Machine-learning estimates, not calculations

rhombohedral zinc carbonate (101̄4) with a tetragonal niobium arsenide (001) overlayer
functional: ML-r2SCAN+rVV10
remark: this method failed a lab check: work of separation
ideal work of separation: 1.7 J/m2

cubic zinc selenide (110) with an orthorhombic YGe(001) overlayer
functional: ML-r2SCAN+rVV10
remark: this method failed a lab check: work of separation
ideal work of separation: 0.9 J/m2

Pm-3m PaIr3(100) on Cmcm YSi(111)
functional: ML-r2SCAN+rVV10
ideal work of separation: 4.3 J/m2

Fm-3m Cu(110) on Pnnm Pd2B(101)
functional: ML-r2SCAN+rVV10
ideal work of separation: 3.1 J/m2

Fm-3m Ar(111) on P42/m PdS(101)
functional: ML-r2SCAN+rVV10
ideal work of separation: 0.2 J/m2

tetragonal lead chlorofluoride (001) with a tetragonal titanium diantimonide (110) overlayer
functional: ML-r2SCAN+rVV10
remark: this method failed a lab check: work of separation
ideal work of separation: 0.5 J/m2

tetragonal protactinium(110) with a cubic TiTc(111) overlayer
functional: ML-r2SCAN+rVV10
ideal work of separation: 5.3 J/m2

hexagonal tungsten mononitride (101̄0) with a trigonal IrGe₄(101̄1) overlayer
functional: ML-r2SCAN+rVV10
ideal work of separation: 1 J/m2

hexagonal cobalt(0001) with a cubic HfRu(110) overlayer
functional: ML-r2SCAN+rVV10
ideal work of separation: 4.2 J/m2

hexagonal palladium silicide (0001) with a cubic SrPd₂(111) overlayer
functional: ML-r2SCAN+rVV10
ideal work of separation: 2.3 J/m2

P-3m1 Ba5Ta4O15(0001) on Fm-3m CsF(100)
functional: ML-r2SCAN+rVV10
ideal work of separation: 0.6 J/m2

hexagonal Ru₇B₃(101̄0) with a cubic lanthanum tristannide (100) overlayer
functional: ML-r2SCAN+rVV10
ideal work of separation: 3.2 J/m2

Pm-3n W(100) on Fm-3m ErAs(100)
functional: ML-r2SCAN+rVV10
ideal work of separation: 2.6 J/m2

tungsten(100) [Im3̄m] with a hexagonal Ta₅N₆(0001) overlayer
functional: ML-r2SCAN+rVV10
ideal work of separation: 3 J/m2

Pmn21 Ag3PS4(010) on R-3m RbSmSe2(0001)
functional: ML-r2SCAN+rVV10
ideal work of separation: 0.3 J/m2

cubic cadmium sulfide (110) with a hexagonal titanium diboride (101̄2) overlayer
functional: ML-r2SCAN+rVV10
remark: this method failed a lab check: work of separation
ideal work of separation: 2 J/m2

cubic potassium bromide (110) with a cubic copper(111) overlayer
functional: ML-r2SCAN+rVV10
remark: this method failed a lab check: work of separation
ideal work of separation: 0.4 J/m2

Cmcm TiSi2(010) on I41/amd ScVO4(101)
functional: ML-r2SCAN+rVV10
remark: this method failed a lab check: work of separation
ideal work of separation: 1.9 J/m2

Fm-3m Cu(111) on Pm-3m YbHg(111)
functional: ML-r2SCAN+rVV10
ideal work of separation: 2.3 J/m2

rhombohedral RbLuO₂(101̄4) with a hexagonal molybdenum phosphide (0001) overlayer
functional: ML-r2SCAN+rVV10
remark: this method failed a lab check: work of separation
ideal work of separation: 1 J/m2

hexagonal Nb₃Se₄(101̄0) with a rhombohedral PdCoO₂(011̄5) overlayer
functional: ML-r2SCAN+rVV10
ideal work of separation: 2.1 J/m2

Fm-3m CaSe(100) on Fd-3m CoAl2O4(100)
functional: ML-r2SCAN+rVV10
ideal work of separation: 1.5 J/m2

cerium(111)/corundum-structured gallium oxide (0001)
functional: ML-r2SCAN+rVV10
remark: this method failed a lab check: a work of adhesion's change between two substrates
ideal work of separation: 2.5 J/m2

R-3c Ga2O3(10-11) on I4/mcm TlInSe2(211)
functional: ML-r2SCAN+rVV10
ideal work of separation: 0.9 J/m2